Estimates from a network trained on simulations for known or invented materials (not first-principles results)

With ML-HSE06 hybrid DFT, we obtain for Cr2H20C21N3O12 (space group P-1) a predicted band gap of 3.32 eV.

With ML-HSE06 hybrid DFT, we obtain for DyCoO3Cl (space group R3m) (remark: 4f levels left out) a predicted band gap of 1.59 eV.

Calculations on CaB2HfO6 (space group R-3) with ML-HSE06 hybrid DFT yield a predicted band gap of 7.00 eV.

With ML-HSE06 hybrid DFT, we obtain for Co3Ga3O8 (space group R-3m) a predicted band gap of 2.89 eV.

With ML-HSE06 hybrid DFT, we obtain for Sn4Zr3GeS16 (space group P-42m) a predicted band gap of 1.74 eV.

With ML-HSE06 hybrid DFT, we obtain for K3RbZn2Ge2 (space group Cmcm) a predicted band gap of 0.80 eV.

Calculations on Rb2K2HgP2 (space group R-3m) with an ML model of an optimally tuned hybrid with spin-orbit coupling yield a predicted band gap of 2.09 eV.

With ML-HSE06 hybrid DFT, we obtain for Na3Te3VO8 (space group Aem2) a predicted band gap of 2.34 eV.

Calculations on NaAlSnSe4 (space group Imma) with ML-HSE06 hybrid DFT yield a predicted band gap of 0.90 eV.

With ML-HSE06 hybrid DFT, we obtain for CsRb2K3Cl6 (space group C2/m) a predicted band gap of 6.37 eV.

Calculations on KRbMo3S13 (space group P31m) with ML-HSE06 hybrid DFT yield a predicted band gap of 2.38 eV.

Calculations on Bi4MnSn11Te16 (space group Cm) with ML-HSE06 hybrid DFT yield a predicted band gap of 0.28 eV.